These calculated values have been blurred a little, so none is exact

{"compound": "HfO2", "space_group": "P21/c", "system": "W migration by the interstitial mechanism, monoclinic, charge +2", "method": "approximate DFT-r2SCAN", "remark": "The program warned of excitonic_instability at the lowest form or on the highest hop, so an electronic state may not be the lowest; At the highest saddle the closed shell isn't the lowest electronic state; If the spin changes on the way, to 2 unpaired electrons, the barrier in r2SCAN could be as low as 2.65 eV; If the spin changes on the way, to 2 unpaired electrons, the barrier in HSE06 could be as low as 2.78 eV", "migration barrier (along [1 0 1]) [eV]": 3.36}